Compound, Space group, Functional, Remark, Highest-frequency Γ mode without LO–TO splitting [cm-1]
La2PAuS6, No. 148, ML-r2SCANh, without LO-TO splitting, 493
NaRbSO4, No. 14, ML-r2SCAN, without LO-TO splitting, 1176
Hf3SnO8, Cmmm, ML-PBE0, without LO-TO splitting, 787
bismuth magnesium selenide Bi6MgSe10, No. 166, ML-r2SCAN+rVV10, without LO-TO splitting, 229
FeCe3AsO12, No. 156, ML-r2SCAN+U, without LO-TO splitting, 863
AgInUO2(PO4)2, P-1, ML-r2SCAN, without LO-TO splitting, 1145
BaAu2SiSe3S, P1, ML-r2SCAN+rVV10, without LO-TO splitting, 472
CaInGe2Te4, Cm, ML-r2SCAN, without LO-TO splitting, 186
silver lithium thorium selenide AgLiThSe3, No. 63, ML-r2SCAN+rVV10, without LO-TO splitting, 287
calcium tantalum oxide Ca2Ta2O7, No. 162, ML-r2SCAN, without LO-TO splitting, 886
CaCdAl4O8, Imm2, ML-r2SCANh, without LO-TO splitting, 913
orthorhombic SnCaO3, -, ML-r2SCAN, without LO-TO splitting, 731
C4H4AgF4N2NbO, No. 64, ML-r2SCAN+rVV10, without LO-TO splitting, 3296
NH6PO4, I-42d, ML-r2SCAN, without LO-TO splitting, 3404
C4H10CdN6OS2, No. 13, ML-PBEsol+U, without LO-TO splitting, 3555
Na2Zn(SO3)2·2H2O, No. 2, ML-r2SCAN+rVV10, without LO-TO splitting, 3587
calcium vanadium arsenide CaVAs3, No. 225, ML-r2SCAN, without LO-TO splitting, 277
Pt3MgF8, P21/m, ML-r2SCAN, without LO-TO splitting, 578
potassium titanium niobium oxide KTi6Nb3O20, No. 5, ML-HSE06, without LO-TO splitting, 955
Al4BaSb2O12, No. 2, ML-r2SCAN, without LO-TO splitting, 845
LaPS3O13, P2/c, ML-r2SCAN, without LO-TO splitting, 1439
palladium fluoride PdF2, No. 136, ML-r2SCAN+U, without LO-TO splitting, 447
Ca2CoO3Br, Pc, ML-r2SCAN+U, without LO-TO splitting, 634
tantalum niobium zinc oxide TaNbZnO6, No. 2, ML-r2SCAN+U, without LO-TO splitting, 884